Learned estimates of DFT results (not first-principles results)

Within ML-r2SCAN meta-GGA, Al4MgPd2Sc in Amm2, No. 38 is found to have a resistivity–mean free path product along the worst axis of 19 ×10⁻¹⁶ Ω m².
AgF6MnNi in C2/c, No. 15 was studied in ML-r2SCAN+U, where its energy distance to the next-lowest conduction band with the same spin orientation equals 0.0 eV.
Within ML-r2SCAN meta-GGA, Y3CuGe3 in C2/m (remark: probably metallic, and in good metals electrons carry most of the heat) is found to have a theoretical minimum κL of 0.8 W/mK.
Within ML-r2SCAN meta-GGA, Bi3Sc2Sn4Zn in I4, No. 79 is found to have a bare intraband plasma frequency ħω_p of 4.3 eV.